Surrogate-model predictions for real and hypothetical materials (not simulated directly).

[ML-r²SCAN] Mg₈ZnSb₃N₁₁ (P321, trigonal): static relative permittivity = 15.4
[ML-r²SCAN] Sr₂CaHfSi₅O₁₅ (R3, rhombohedral): static relative permittivity = 8.9
[ML-r2SCAN and r2SCAN+rVV10] BS₂ (P2₁, monoclinic): static relative permittivity = 4.66
[ML-r2SCAN+U and HSE06] BaZnMn₂F₈ (P2/m, monoclinic): static relative permittivity = 10.9
[ML-r2SCAN, with HSE06's ε∞] Na₄CoNiGe₂O₉ (P3̄1c, trigonal): static relative permittivity = 8.8
[ML-r2SCANh] Cu2AlBSe4 (I-4): static relative permittivity = 8.6
[ML-PBE0] TiAl₂V₃RuO₁₀ (Cm, monoclinic): static relative permittivity = 14.7
[ML-r²SCAN] Y₂NbVO₈ (I4̄, tetragonal): static relative permittivity = 18.0
[ML-r2SCAN and r2SCAN+rVV10] Ba2Sr2Se3S (R3c): static relative permittivity = 11.3
[ML-r2SCAN and r2SCAN+rVV10] C₃H₅BrO₂SZn (P2₁2₁2₁, orthorhombic): static relative permittivity = 4.53
[ML-r2SCAN and r2SCAN+rVV10] Mg2GeO4 (Pnma): static relative permittivity = 7.4
[ML-HSEsol] CrVO₄ (P1̄, triclinic): static relative permittivity = 11.8
[ML-r2SCAN+U and HSE06] KCuO₂ (Immm, orthorhombic): static relative permittivity = 6.15
[ML-r²SCAN] Ca₇Be₂Zn₂₂Ge₇N₃₀ (P4̄m2, tetragonal): static relative permittivity = 16.6
[ML-r2SCAN+U and HSE06] KMnP3O9 (P-6c2): static relative permittivity = 5.82
[ML-r²SCAN] Be₄SiN₄ (P4̄3m, cubic): static relative permittivity = 10.0